Calculated results with some random noise added

Within approximate r²SCAN, diffusion of interstitial zirconium in zincblende boron nitride (net charge +4) (remark: In r2SCAN a form with the displaced host atom further from the guest, or the host further rearranged, lies up to 0.6 eV below the lowest compact form) is found to have an E_mig for 3D diffusion of 3.81 eV.